These calculated values have been blurred a little, so none is exact

Task: estimate the approximate r2SCAN result for Zn atom at an interstitial site [+2] in LiTaO3 (R3c) (rhombohedral).
Answer: diffusion barrier (within the (0 0 1) plane) 2.04 eV

Task: estimate the approximate r2SCAN result for H_int(-1) in HfSiO4 (zircon-type).
Answer: migration energy (in all three dimensions) 0.85 eV

Q: What does approximate r2SCAN give for the Ge_Ta–V_Ta complex in TaC (Fm-3m) (rock-salt) (remark: The lowest form has the vacancy as far from the guest as the definition allows, so they may repel, and be kept together only by the definition)?
A: The migration barrier (in all three dimensions) is 3.71 eV.

Task: estimate the approximate HSE06 result for migration of interstitial Ni in Y2O3 (Ia-3) (bixbyite, charge 0).
Answer: diffusion barrier (in all three dimensions) 1.95 eV

Task: estimate the approximate HSE06 result for interstitial Pt in charge state 0 in Al2O3 (R-3c) (corundum) (remark: r2SCAN's barrier changed by +0.32 eV from the smaller supercell to the larger, so it may not be converged in the cell's size).
Answer: diffusion barrier (in all three dimensions) 1.38 eV

Task: estimate the approximate r2SCAN result for Zn_int, q = +2 in InGaAs2 (P-4m2) (ordered zinc-blende).
Answer: kinetic barrier to long-range diffusion (within the (0 0 1) plane) 0.69 eV

Q: What does approximate r2SCAN give for C_int carrying total charge +4 in GeO2 (α-quartz) (remark: r2SCAN's barrier changed by +0.40 eV from the smaller supercell to the larger, so it may not be converged in the cell's size; In r2SCAN a form with the displaced host atom further from the guest, or the host further rearranged, lies up to 0.3 eV below the lowest compact form)?
A: The kinetic barrier to long-range diffusion (in all three dimensions) is 1.46 eV.

Q: What does approximate HSE06 give for Na in interstitial configuration carrying total charge +1 in zinc-blende CdTe?
A: The migration barrier (in all three dimensions) is 1 eV.

Task: estimate the approximate r2SCAN result for the +2 state of Fe atom at an interstitial site in β-Ga2O3 (unpaired electrons: 4).
Answer: migration barrier (along [0 1 0]) 0.78 eV

Task: estimate the approximate r2SCAN result for C atom at an interstitial site in the +4 charge state in ZrO2 (monoclinic).
Answer: migration barrier (along [0 0 1]) 0.86 eV

Q: What does approximate r2SCAN give for interstitial La diffusion in YF3 (Pnma) (orthorhombic, charge +3) (remark: In r2SCAN a form with the displaced host atom further from the guest, or the host further rearranged, lies up to 0.4 eV below the lowest compact form)?
A: The migration enthalpy (within the (1 0 0) plane) is 1.68 eV.

Q: What does approximate r2SCAN give for the -3 state of Na on the Mg site paired with a Mg vacancy in rock-salt MgO (remark: The guest and the vacancy have formal charges of one sign, so they may repel, and be kept together only by the definition)?
A: The migration enthalpy (in all three dimensions) is 1.95 eV.